Machine-learning estimates, not calculations

NiGe(001)/NbAu2(11-20) junction
functional: ML-predicted r²SCAN+rVV10
work of separation: 3 J m⁻²

ZnSe(100)/KMnF3(100) junction
functional: ML-predicted r²SCAN+rVV10
work of separation: 0.9 J m⁻²

Cr3Si(100)/Tm2O2S(0001) junction
functional: ML-predicted r²SCAN+rVV10
remark: this method failed a lab check: work of separation
work of separation: 2.2 J m⁻²

Mo5Si3(100)/V5Si3(100) junction
functional: ML-predicted r²SCAN+rVV10
work of separation: 5.3 J m⁻²

Pm-3m LaCd(110) on C2/m Sr2Ru3O10(100)
functional: ML-predicted r²SCAN+rVV10
work of separation: 3.7 J m⁻²

Mo2N(101)/FeAl6(111) junction
functional: ML-predicted r²SCAN+rVV10
work of separation: 4.3 J m⁻²

monoclinic MoO2(10-1)/Pd7Se4(010) junction
functional: ML-predicted r²SCAN+rVV10
work of separation: 0.9 J m⁻²

Pm-3m ScRh3(111) on P63/mmc Tm(0001)
functional: ML-predicted r²SCAN+rVV10
work of separation: 4 J m⁻²

Co2Si(001)/VB2(10-11) junction
functional: ML-predicted r²SCAN+rVV10
work of separation: 3.7 J m⁻²

TiPtSn(110)/SnSe(010) (Cmcm) junction
functional: ML-predicted r²SCAN+rVV10
work of separation: 1.5 J m⁻²

ScAs(100)/Cu2CdGeTe4(001) junction
functional: ML-predicted r²SCAN+rVV10
remark: this method failed a lab check: work of separation
work of separation: 0.7 J m⁻²

Pm-3m NdCd(110) on I4/mcm Ir3Si(101)
functional: ML-predicted r²SCAN+rVV10
work of separation: 3.7 J m⁻²

hexagonal Co(0001)/ScTe(10-11) junction
functional: ML-predicted r²SCAN+rVV10
work of separation: 2.7 J m⁻²

Ama2 Sr2SnS4(010) on R3m CsGeI3(11-20)
functional: ML-predicted r²SCAN+rVV10
work of separation: 0.3 J m⁻²

MoSi2(101)/YF3(010) junction
functional: ML-predicted r²SCAN+rVV10
remark: this method failed a lab check: work of separation
work of separation: 0.3 J m⁻²

tetragonal YSi2(001)/ScPd3(111) junction
functional: ML-predicted r²SCAN+rVV10
work of separation: 3 J m⁻²